Estimates for ideal, clean interfaces

P4/nmm InBi(001) on P42/mnm Ti2N(110) | ML-r²SCAN+rVV10 | work of separation 2.66 J/m^2